# Predictions of a model fitted to DFT for real and hypothetical materials (not simulated directly)

Crystal & Space group & System & Theory & Remark & Result \\
\hline
orthorhombic MgO6SrTi2 & Pmc21, #26 & point defect V_Ti, in the growth that favours it most & ML-r²SCAN with HSE06 band edges & further charges may be stable & formation energy with Fermi level at valence band top (charge -1) 7.30 eV \\
hexagonal Ag2PSbSr2 & P-6m2, #187 & - & ML-r2SCAN & - & hole mass (along c) 1.39 m_e \\